Compound & Theory & Remark & Hole barrier from the first layer into the second [eV] \\
\hline
junction between In$_x$Ga$_{1-x}$Sb (x = 0.1875) and In$_x$Al$_{1-x}$Sb (x = 0.25) grown on GaSb(110) & ML-HSE06 + spin-orbit coupling & this method failed a lab check & 0.28 \\
junction between In$_x$Ga$_{1-x}$P (x = 0.25) and MgS$_{1-x}$Se$_x$ (x = 0.5) grown on In$_{0.375}$Ga$_{0.625}$As(110) & ML-HSE06 + spin-orbit coupling & this method failed a lab check & 1.75 \\
junction between Zn$_x$Cd$_{1-x}$Se (x = 0.375) and GaAs$_{1-x}$Sb$_x$ (x = 0.8125) grown on InP(001) & ML-HSE06 + spin-orbit coupling & this method failed a lab check & -1.50 \\
junction between In$_x$Ga$_{1-x}$Sb (x = 0.4375) and CdS$_{1-x}$Se$_x$ (x = 0.125) grown on InP(001) & ML-HSE06 + spin-orbit coupling & this method failed a lab check & 2.19 \\